## dicobalt titanate in Fd-3m
ML-r²SCAN+U and HSE06 results
high-frequency dielectric constant: 4.60

## HfPa₂SnIr₂O₁₂ in R-3m
ML-r2SCAN results
hole effective mass: 2.52 m0

## Sb4BiAs2Te in P2/m
ML-r²SCAN+rVV10 results
estimated energy gap: 0.00 eV

## Lu₄Ni₃Si₃I in P6₃/mmc
ML-r²SCAN+D4 results
estimated energy gap: 0.00 eV

## Cr8Sn in Fmmm
ML-r2SCAN results
shear modulus: 86 GPa

## a-CaInSe (atomic ratio Ca:In:Se = 32:15:53)
ML-r²SCAN with HSE06's shift results
remark: a learned potential made the glass; this method failed a lab check
estimated Tauc-plot optical bandgap: 2.31 eV

## Ba₄Ag₄Ge₂Te₉ in C2
ML-r2SCAN results
incompressibility: 31.3 GPa

## Sr₉As₄S₁₅ in R3m
ML-r²SCAN+rVV10 results
estimated energy gap: 2.23 eV

## amorphous Si76Ge16Y8 oxynitride with 18% N
ML-r²SCAN with HSE06's shift results
remark: a learned potential made the glass; this method failed a lab check
estimated Tauc-plot optical bandgap: 5.12 eV

## film of W(110) on Ta-terminated TaN(10−12) (tungsten carbide structure)
ML-r²SCAN+rVV10 results
remark: this method failed a lab check
work of separation: 4.79 J/m²

## Sr3Pt7Cu8 in P-62m, (11-21) surface
ML-r2SCAN results
surface formation energy: 1.41 J/m²

## ZrO₂/CrCo interface
ML-r2SCAN results
remark: a learned potential made the glass; this method failed a lab check
effective work function of the metal on the dielectric: 4.24 eV

## Pd host with Ir solute at T = 550 K
ML-r2SCAN results
GB segregation free energy: -0.14 eV

## Li₂W₄O₁₃(100) in P-1
ML-r2SCAN results
ionization energy: 7.89 eV

## TiVN₂(100) in Pnma
ML-r2SCAN results
surface formation energy: 2.26 J/m²

## Sb₄GaTe₃ in P2/c, neutral Te vacancy (V_Te), Te-rich
ML-r²SCAN+rVV10 results
formation enthalpy: 0.94 eV